Within ML-r2SCAN, BaMgAg2 [R-3m] is found to have an absorptive part ε2 of the interband dielectric function averaged from 800 to 2500 nm of 25.

Sr2Zn5PdRh3 [P-6m2] was studied in ML-r2SCAN, where its absorptive part ε2 of the interband dielectric function averaged from 800 to 2500 nm equals 38.

Ca2MgIr4 [C2/m] was studied in ML-r2SCAN, where its absorptive part ε2 of the interband dielectric function averaged from 800 to 2500 nm equals 29.

VPtGa [P-62m] was studied in ML-r2SCAN, where its absorptive part ε2 of the interband dielectric function averaged from 800 to 2500 nm equals 34.

Hf5YMg6 [Immm] was studied in ML-r2SCAN, where its absorptive part ε2 of the interband dielectric function averaged from 800 to 2500 nm equals 34.

Within ML-r2SCAN, Lu3Al11 [Immm] is found to have an absorptive part ε2 of the interband dielectric function averaged from 800 to 2500 nm of 59.

Within ML-r2SCAN, Pt2Al [Fm-3m] is found to have an absorptive part ε2 of the interband dielectric function averaged from 800 to 2500 nm of 21.

Within ML-r2SCAN, LiY3Pd2 [Fd-3m] is found to have an absorptive part ε2 of the interband dielectric function averaged from 800 to 2500 nm of 38.